Estimates, from a fitted model

ML-estimated atomic volume Ω [Å³]:
Tl2ZnBr4 (P21, monoclinic) = 32.7
Te2H7N2ClOF5 (P21/c, monoclinic) = 12.67
MnPbO4 = 11.29
Ba4Mn3Br2O8 = 17.63
Rb3B4O3F9 = 14.60
CsRb2BiCl6 = 35.0
KReB5O11F (P21/c) = 12.85
Li2Ba(CO3)2 = 11.56